| Compound | Space group | System | Method | Remark | Result |
|---|---|---|---|---|---|
| AlRu3Y4 | Pmmm | - | ML-r2SCAN | - | predicted electronic band gap 0.00 eV |
| BaO8P2Zr | P-1 | (10-1) face, from the bulk band edges | ML-r2SCAN | - | ionisation energy 7.54 eV |
| yttrium metaborate | Ibam | Mg substituting for Y | ML-DD-RSH-CAM | further charges may be stable | trap level E_t − E_v (−/0) 2.34 eV |
| PbS2Sn | P21/c | Pb diffusion via vacancies, ion charge: 1, path: the easiest | ML-HSE06 on a learned potential's paths | - | E_mig 1.16 eV |
| crystalline YTiC2 on amorphous ZrO2 with 7 O/nm² between them | - | - | ML-r2SCAN | a learned potential made the glass | work of adhesion W_ad for rigid separation 3.42 J/m2 |
| GeSeTe | F-43m | - | ML-r2SCAN | - | modulus of elasticity in shear 9.2 GPa |
| amorphous Sn80B20 oxynitride with 49% N | - | - | ML-r²SCAN with HSE06's shift | a learned potential made the glass; this method failed a lab check | predicted Tauc band gap 1.95 eV |
| AlBa2CsSe4Zr | Pmm2 | - | ML-r²SCAN+rVV10 | - | predicted electronic band gap 0.00 eV |
| zinc monosulfide | R3m | Ho substituting for Zn | ML-r²SCAN with HSE06 band edges | further charges may be stable; 4f levels left out | trap level E_t − E_v (0/+) 3.37 eV |
| K2Pb2Ti2O7 | P-3 | neutral O vacancy, O-rich | ML-r2SCAN | - | defect formation energy 4.97 eV |
| IO6RbSr2 | R-3 | - | ML-r2SCAN | - | electron effective mass m* 0.62 m₀ |
| Tl2AgNdBr6 | Fm-3m | (110) surface | ML-r²SCAN+rVV10 | - | surface energy 0.27 J/m2 |
| AgNbO3/SrZr0.75Hf0.25O3 on PbTi0.5Ge0.5O3(001) | - | - | an ML model of a dielectric-dependent hybrid + spin-orbit coupling | this method failed a lab check | conduction band offset E_c(second layer) − E_c(first layer) 2.53 eV |
| amorphous scandium zirconium bismuth oxide (Sc0.45Zr0.41Bi0.14O1.705) | - | - | ML-r2SCAN | a learned potential made the glass | static dielectric constant 23.6 |
| O12Ti3Y4 | P1 | - | ML-r2SCAN | - | electronic dielectric constant 4.72 |
| Ac2NaO6W | R-3 | - | ML-r²SCAN+rVV10 | - | predicted electronic band gap 0.67 eV |
| NiGe/CdSe(10-10) contact | - | - | ML-r2SCAN | - | interfacial energy 1.15 J/m2 |
| AlSn4N3 | P63/mmc | neutral N vacancy, N-rich | ML-r2SCAN | - | defect formation energy 1.34 eV |
| Y | I-43m | dilute W solute | ML-r2SCAN | - | solution energy relative to the elemental solute 1.69 eV |
| Y0.5Bi0.5ScO3/KTa0.5Sb0.5O3 on NdScO3(001) | - | - | an ML model of a dielectric-dependent hybrid + spin-orbit coupling | this method failed a lab check | valence band offset E_v(first layer) − E_v(second layer) 1.18 eV |
| BiC2Hf4S | P-6m2 | - | ML-r2SCAN | - | predicted electronic band gap 0.00 eV |
| Mg3ZrTaBi2P6Ru2 | P-1 | - | ML-r2SCAN | - | predicted electronic band gap 0.00 eV |
| Ca2InNaO12Sb2Te | P1 | F substituting for O, in the growth that favours it most | ML-r²SCAN with HSE06 band edges | further charges may be stable | defect formation energy E^f for a mid-gap Fermi level 0.03 eV |
| Na2BiPuSe4 | P2/m | - | ML-r2SCAN | - | electron effective mass m* 11.5 m₀ |